We used a machine-learned model to estimate what the named method would give for every value below; these are not calculations or measurements. Some random noise has been added.

Checked the ML-HSE06 binding energy (drop in energy from two distant neutral defects to one neutral pair) for the Zr_La substitutional defect with In substituting for La as its nearest neighbour in La2O3 and got 0.1 eV.
Within ML-HSE06, the pairwise binding energy for a single Ni atom replacing Y and the Zn_Y substitutional defect side by side in Y2O3 (remark: all defects neutral) comes to 0.3 eV.
For a vacant Be site directly beside one N atom in place of a host O atom in wurtzite BeO, ML-HSE06 gives the binding energy (energy released when two neutral defects form a neutral pair) as 1.8 eV.
Evaluating the neutral-state binding energy for interstitial Ni next to one Li atom in an interstitial position in BN (P63/mmc) with ML-HSE06 gives 1.95 eV.
System: N substituting for O next to Ta occupying one Si site in zircon, ZrSiO4; functional: ML-HSE06; pair binding energy (neutral charge states, negative if unbound): about 3.95 eV.
The ML-HSE06 neutral complex binding energy for a vacancy on the B sublattice with Ga on the B sublattice as its nearest neighbour in cubic BN is 1.4 eV.
Our ML-HSE06 estimate of the complex binding energy (sum of the two neutral formation energies minus that of the neutral pair) for the nearest-neighbour configuration of substitutional Sb on the P site and a single B interstitial in InP is about 0.38 eV.
Turning to C occupying one O site directly beside F on the O sublattice in BeO, the ML-HSE06 defect-pair binding energy (all species neutral, positive for attraction) amounts to 4.8 eV.
Turning to the nearest-neighbour pair of substitutional C on the S site and Br at a site normally held by S in monolayer WS2, the ML-HSE06 neutral complex binding energy amounts to about 2.7 eV.
With ML-HSE06, the pair stabilization energy (energy saved by combining two neutral defects into a neutral complex) for Ag occupying one In site next to an extra Mo atom between lattice sites in In2O3 (Ia-3) is about 4.0 eV.
The predicted defect binding energy (pair and separate parts all uncharged, positive means bound) for H at an interstitial site and O at a site normally held by As side by side in BAs (F-43m), using ML-HSE06, is about 2.99 eV.
